Estimates, from a fitted model

compound | ML-estimated second-order elastic constant C11 [GPa]
V0.8Cr0.2 248
Al2Mg3Ca3Ge6O21 164
Si0.96Zn0.04 145
Si3.19Fe0.81 263
Pt0.27Rh0.73 (#225) 394
Zn10.63Ge1.404Co0.936 152